Surrogate-model predictions

formula  symmetry  system  method  result
wurtzite GaN  P63mc  interstitial H next to interstitial Na  ML-HSE06  binding energy with pair and constituents neutral 1.66 eV
C  Fd-3m  nearest-neighbor pair of a C vacancy and substitutional Ti on the C sublattice  estimated HSE06  binding energy of the neutral pair 7.36 eV
wurtzite AlN  P63mc  nearest-neighbor pair of O substituting for N and a B atom occupying an Al site  estimated HSE06  binding energy evaluated at the conduction band's bottom 0.9 eV
monoclinic HfO2  P21/c  In replacing a Hf atom paired with a N interstitial  ML-predicted HSE06  complex binding energy for total charge +2 1.35 eV